Lu0.58Dy0.42VO4 datasheet
ML-estimated band gap (typ.): 3.67 eV
Fm-3m MnLi2O2H datasheet
ML-estimated in-plane lattice constant (typ.): 4.794 Å
GaNiRh2 datasheet
ML-estimated room-temperature thermal conductivity (typ.): 20 W/(m K)
MgCr2C datasheet
ML-estimated compression modulus (typ.): 170 gigapascals
I4/mmm K0.95Ni2Se1.96S0.04 datasheet
ML-estimated in-plane lattice constant (typ.): 4.091 Å
Li2Mn3S4O12 (P-1) datasheet
ML-estimated band gap (typ.): 4.72 eV
NiH8C2Se2N4Cl2 datasheet
ML-estimated highest phonon frequency (typ.): 3300 cm⁻¹
Cs3AsSe3 datasheet
ML-estimated band gap (typ.): 2.44 eV
EuO0.05S0.95 datasheet
ML-estimated band gap (typ.): 1.74 eV
NaBrO2F2 datasheet
ML-estimated band gap (typ.): 5.32 eV
Ca0.03Mg0.97Si2O5 (Pbcn) datasheet
ML-estimated band gap (typ.): 8.12 eV
Sc0.95Ir2In1.05 datasheet
ML-estimated coefficient of linear thermal expansion (typ.): 6.3 10⁻⁶/K